Rough figures, taken from calculations and perturbed at random.

Entry for the Sc-P pair (Sc_Ga–P_N) in Ga1 N1: approximate HSE06 hybrid DFT (0/+) CTL above the VBM = 0.18 eV.
Q: What is the approximate r2SCAN meta-GGA (+/2+) CTL above the VBM for the P-As pair (P_Ge–As_Ge) in Ge? A: about -0.03 eV.
With the approximate HSE06 hybrid DFT functional, the (3-/-) CTL above the VBM for a vacancy of Si next to interstitial H in beta-Si3N4 (P63/m) (remark: the host may rearrange around v_Si–H_i(-1)) works out to about 2.5 eV.
The approximate r2SCAN meta-GGA (3-/-) CTL above the VBM for the vacancy-Ga pair (V_In–Ga_In) in cubic In2O3 is about 1.5 eV.
Approximate HSE06 hybrid DFT (3-/-) CTL above the VBM for the Hf-C pair (Hf_Al–C_O) in α-Al2O3 (remark: C_O–Hf_Al(-3) has rearranged away from the named sites; the host may rearrange around C_O–Hf_Al(-3)): about 7.68 eV.
Applied to the H-vacancy pair (H_i–V_C) in 4H-SiC, approximate r2SCAN meta-GGA gives the (+/3+) CTL above the VBM as 0.5 eV.
In this work, the (3-/2-) CTL above the VBM for Cl on S's site next to a vacancy of Mo in 2H-MoS2 (P63/mmc) (remark: Cl_S–v_Mo(-3) may not be converged) at the approximate r2SCAN meta-GGA level is 1.4 eV.
The approximate r2SCAN meta-GGA result for the (+/2+) CTL above the VBM of the H-Mn pair (H_i–Mn_Ga) in Ga1 N1 is 0.4 eV.
Result for a Li-on-Al substitution in α-Al2O3 (R-3c), approximate r2SCAN meta-GGA level, (2-/-) CTL above the VBM: 0.83 eV.
Property: (0/+) CTL above the VBM; system: the F-Y pair (F_i–Y_Ca) in alpha-CaF2; approximate HSE06 hybrid DFT value: about 1.1 eV.
What does approximate r2SCAN meta-GGA give for the (-/0) CTL above the VBM of a B-on-Si substitution in hafnon (HfSiO4)? about 0.31 eV.
In this work, the (+/2+) CTL above the VBM for the Mn-As pair (Mn_Ga–As_N) in Ga1 N1 at the approximate HSE06 hybrid DFT level is 0.5 eV.
Here the (3+/5+) CTL above the VBM for F on O's site next to N on O's site in HfSiO4 (I41/amd) (remark: F_O–N_O(+5) may not be converged; the host may rearrange around F_O–N_O(+5)) is given by approximate r2SCAN meta-GGA as about -0.3 eV.
For the Li-C pair (Li_i–C_Si) in quartz (SiO2) (P3_221) (remark: C_Si–Li_i can rearrange into a lower defect), the approximate PBE0 (0/+) CTL above the VBM is 5.85 eV.
The approximate r2SCAN meta-GGA value of the (-/+) CTL above the VBM for the H-Mg pair (H_i–Mg_Ti) in anatase (TiO2) (remark: the host may rearrange around Mg_Ti–H_i(+1)) is about 0.10 eV.
The table lists the approximate HSE06 hybrid DFT (+/2+) CTL above the VBM for Ga on Al's site next to La on Al's site in alpha-Al2O3 (R-3c) as about 0.20 eV.
System: the Ta-Si pair (Ta_Hf–Si_Hf) in baddeleyite-type HfO2 (remark: some electrons of Si_Hf–Ta_Hf(-2) may be the host's own; some electrons of Si_Hf–Ta_Hf(-3) may be the host's own); functional: approximate r2SCAN meta-GGA; (3-/2-) CTL above the VBM: 4.26 eV.
